# Approximate values from a learned model for materials that may not exist

With ML-r2SCAN+rVV10 with HSE06 band edges, we obtain for I4/mcm V5Si3(100) on I-42d SiO2(101) (remark: this method failed a lab check) a Schottky barrier to the conduction band of 2.65 eV.
With ML-HSE06 + SOC, we obtain for the In₀.₇₅Al₀.₁₈₇₅Ga₀.₀₆₂₅As₀.₇₅Sb₀.₂₅/Al₀.₀₆₂₅Ga₀.₉₃₇₅Sb interface, pseudomorphic on GaSb(110) (remark: this method failed a lab check) a valence band offset ΔEv (positive if lower in Al₀.₀₆₂₅Ga₀.₉₃₇₅Sb) of -0.45 eV.